Estimates, from a fitted model

# ML-estimated volume modulus [gigapascals]; ML-estimated Debye temperature [K]; ML-estimated enthalpy of formation from the elements [eV/atom]; ML-estimated microhardness [gigapascals]
Ba3NaAl2H13: 34.7 350 -0.44 3.38
PbYO2I: 47.0 200 -2.33 2.34
Er6P17Pt6: 145 340 -1.02 7.6
Al0.7Ga0.3PO4: 35.2 470 -2.84 7.5
Cs2.94K0.06Cr2I9: 11.5 110 -1.09 0.86
SrRu2Si2: 87 340 -0.70 7.4
Nb2NiC (No. 194): 214 410 -0.43 9.1
Li3GaH6: 23.9 520 -0.22 2.83
Li5Si2H3: 29.6 600 -0.26 3.15
Mn(BrO3)2: 21.5 250 -0.43 2.75
Ir0.9Ru0.1: 338 410 0.00 2.48
Sr3CeTa2O10: 125 410 -3.43 8.3
LuSi12 (No. 225): 93 490 -0.06 8.7
SmGaSi: 87 410 -0.72 4.67
Co1.36Al1.64O4 (Fd-3m): 211 680 -2.63 15.2
Ba0.92Ni4Sb7.61Sn4.39: 82 260 -0.30 5.00
S16Ga13: 39.9 280 -0.98 2.98
Nd4Zr3O12: 161 490 -3.84 10.1
MgMnO6S2: 51 410 -1.94 3.71
AlSeCl3O2: 13.3 200 -1.53 1.63
Ho2Si4As6C: 68 320 -0.50 5.9
ZnAuS4 (No. 13): 39.4 240 -0.30 2.59
YP0.05As0.95O4: 143 490 -2.75 6.2
Fe8Zr3B: 158 440 -0.29 9.5